Estimates, from a fitted model

For each compound: ML-estimated refraction index; ML-estimated total thermal conductivity [W/(cm K)]; ML-estimated heat of formation [eV per atom]; ML-estimated incompressibility [GPa]
Fe0.0041Ca0.401Sr0.336Ba0.259F2 | 1.43, 0.0204, -4.19, 66
CuH4Pb2(BrO2)2 | 1.96, 0.0135, -1.07, 28.9
LiGd(MoO4)2 | 2.00, 0.0263, -2.53, 86
Sm2Mg2In4S11 | 2.62, 0.0114, -1.36, 67
BaZnNiAs2O6 | 1.91, 0.0174, -1.83, 62
AgZn2AsO4 | 1.96, 0.0120, -1.36, 72
Nd2Ga4O9 | 1.95, 0.066, -2.80, 164
Sc2Hg3O6 | 2.23, 0.0318, -2.03, 98
K2Sr2(SO4)3 | 1.56, 0.0136, -2.34, 42.1
RbTiAsS5 | 2.55, 0.0100, -0.94, 23.1
CuZrSi3O9 | 1.70, 0.0368, -2.94, 102
Mg14Ti5Se24 | 2.75, 0.0127, -1.36, 50
NaTb2Be4PO10 | 1.76, 0.0243, -3.21, 133
LiH4C4O5Cl (space group P21/c) | 1.60, 0.0186, -0.91, 15.7
ScFeH4CF6 | 1.46, 0.0178, -2.09, 35.2
Ce2Al3Ag3Te9 | 2.98, 0.0077, -0.81, 33.5
K2PtCl4.8I1.2 | 2.00, 0.0069, -1.29, 16.0
TiI1.7N0.3O7 | 2.09, 0.0119, -1.21, 41.7
BaSe0.99Ti0.01 | 2.24, 0.0447, -2.32, 41.3
YIO (space group P4/nmm) | 2.13, 0.0353, -3.02, 37.3
Sm3Mg12P11 | 3.24, 0.0298, -1.03, 61
CdCrB2O7 | 1.92, 0.0323, -2.05, 62
CrNa6O6 | 1.79, 0.0238, -1.84, 45.7
Sm2CoRuO6 | 2.56, 0.0259, -2.56, 167
Na6Mg2TeC4O16 | 1.58, 0.0162, -2.01, 61
Cs3CdCl5 | 1.61, 0.0060, -2.04, 14.1
(NH4)2Cd2(SeO4)3 | 1.71, 0.0088, -0.92, 29.3
ErAuO3 (space group Pnma) | 2.28, 0.0404, -2.12, 146
K2BaS2O8 (space group C2/c) | 1.57, 0.0151, -2.32, 41.9
Rb2CdI4 | 1.81, 0.00467, -1.32, 10.1
Na3CrO8 | 1.77, 0.0221, -1.28, 36.4
NaPbF3 | 1.64, 0.0101, -2.56, 41.8